Machine-learning estimates, not calculations

## O-ended PtCoO2(01−11) (delafossite structure) with a Sc(0001) overlayer
surrogate r²SCAN+rVV10 results
remark: this method has passed no lab check, and failed one on pairs that react
work of separation (WoS): 5.15 J/m^2

## Pm-3m NiAl(110) on I4/mcm W5Si3(110)
surrogate r²SCAN+rVV10 results
work of interfacial separation: 3.7 J/m^2

## tetragonal NbP(101) covered by tetragonal SrGa4(112)
surrogate r²SCAN+rVV10 results
work of interfacial separation: 1.97 J/m^2

## orthorhombic Ba3P4(010) covered by trigonal PtSe2(0001)
surrogate r²SCAN+rVV10 results
remark: this method failed a lab check: work of separation
work of interfacial separation: 0.63 J/m^2

## tetragonal MgGeP2(001) covered by cubic Fe3O4(100)
surrogate r²SCAN+rVV10 results
remark: this method failed a lab check: work of separation
work of interfacial separation: 1.33 J/m^2

## cubic MgCu2(110) covered by orthorhombic Cu2SnTe3(010)
surrogate r²SCAN+rVV10 results
work of interfacial separation: 1.63 J/m^2

## hexagonal ZrB2(10-11) covered by tetragonal WSi2(110)
surrogate r²SCAN+rVV10 results
work of interfacial separation: 3.78 J/m^2

## Pm-3m NdCd(100) on Im-3m Na(100)
surrogate r²SCAN+rVV10 results
work of interfacial separation: 0.82 J/m^2

## Fd-3m LiGa(100) on R-3m Ca2AsI(10-14)
surrogate r²SCAN+rVV10 results
remark: this method failed a lab check: work of separation
work of interfacial separation: 0.84 J/m^2

## tetragonal BiOI(001) covered by tetragonal Pa(110)
surrogate r²SCAN+rVV10 results
remark: this method failed a lab check: work of separation
work of interfacial separation: 0.89 J/m^2

## tetragonal Mo2B(001) covered by cubic V(110)
surrogate r²SCAN+rVV10 results
work of interfacial separation: 5.62 J/m^2

## orthorhombic HfGe2(010) covered by orthorhombic Cr3C2(100)
surrogate r²SCAN+rVV10 results
work of interfacial separation: 3.94 J/m^2

## TaN(001) (rock salt structure) with a Pd(001) overlayer
surrogate r²SCAN+rVV10 results
remark: this method has passed no lab check, and failed one on pairs that react
work of separation (WoS): 3.73 J/m^2

## hexagonal Ta3AlC2(0001) covered by cubic TaC(100)
surrogate r²SCAN+rVV10 results
work of interfacial separation: 3.96 J/m^2

## R-3m Sb(0001) on Im-3m Mo(111)
surrogate r²SCAN+rVV10 results
work of interfacial separation: 2.81 J/m^2

## cubic Mo3Al2C(100) covered by cubic CoSi(100)
surrogate r²SCAN+rVV10 results
work of interfacial separation: 3.72 J/m^2

## cubic ScPt(110) covered by TaN(10-11) [P-6m2]
surrogate r²SCAN+rVV10 results
work of interfacial separation: 3.34 J/m^2

## trigonal CaI2(0001) covered by cubic Pd3Sn(100)
surrogate r²SCAN+rVV10 results
remark: this method failed a lab check: work of separation
work of interfacial separation: 0.69 J/m^2

## tetragonal SnO(001) covered by cubic ZnCr2O4(100)
surrogate r²SCAN+rVV10 results
work of interfacial separation: 0.84 J/m^2

## tetragonal Ti2N(111) covered by cubic Co2FeAl(111)
surrogate r²SCAN+rVV10 results
work of interfacial separation: 4.33 J/m^2

## Cu3Au(111) on TiSi2(010) (C49 structure)
surrogate r²SCAN+rVV10 results
remark: this method has passed no lab check, and failed one on pairs that react
work of separation (WoS): 2.89 J/m^2

## tetragonal Pt2Si(112) covered by cubic NdPt2(100)
surrogate r²SCAN+rVV10 results
work of interfacial separation: 3.17 J/m^2

## TaN-ended TaN(0001) (ε-TaN structure) with a La(111) overlayer
surrogate r²SCAN+rVV10 results
remark: this method has passed no lab check, and failed one on pairs that react
work of separation (WoS): 3.45 J/m^2

## orthorhombic Pd3S(001) covered by TiSi2(010) [Cmcm]
surrogate r²SCAN+rVV10 results
work of interfacial separation: 3.36 J/m^2

## P-3m1 MgBe2N2(0001) on Fm-3m K2S(110)
surrogate r²SCAN+rVV10 results
work of interfacial separation: 0.41 J/m^2

## tetragonal CdSnP2(110) covered by tetragonal TaP(001)
surrogate r²SCAN+rVV10 results
remark: this method failed a lab check: work of separation
work of interfacial separation: 3.26 J/m^2

## tetragonal InGaP2(100) [zincblende (110)] covered by tetragonal Si3Ge(112) [diamond structure (110)]
surrogate r²SCAN+rVV10 results
work of interfacial separation: 2.47 J/m^2

## Fm-3m AgCl(110) on F-43m ScNiBi(110)
surrogate r²SCAN+rVV10 results
work of interfacial separation: 1.46 J/m^2

## LaPO4(010) (monazite structure) with a K(110) overlayer
surrogate r²SCAN+rVV10 results
remark: this method failed a lab check: a work of adhesion's change between two substrates
work of separation (WoS): 0.49 J/m^2

## P63/mmc Ti2AlC(0001) on Pnma MoGe2(100)
surrogate r²SCAN+rVV10 results
work of interfacial separation: 4.27 J/m^2

## R-3m B13C2(01-12) on I4mm BaSrTi2O6(100) [perovskite (110)]
surrogate r²SCAN+rVV10 results
remark: this method failed a lab check: work of separation
work of interfacial separation: 2.6 J/m^2

## tetragonal HgCdTe2(100) [zincblende (110)] covered by cubic LuMg(110)
surrogate r²SCAN+rVV10 results
remark: this method failed a lab check: work of separation
work of interfacial separation: 1.92 J/m^2